Estimates from a network trained on simulations for known or invented materials (not first-principles results).

[ML-DFT-r2SCAN] Ir5AgSn2 [P4/mmm]: bulk modulus K = 234 GPa
[ML-DFT-r2SCAN] CdSiP2 chalcopyrite: electronic contribution to the dielectric constant from r2SCAN = 9.6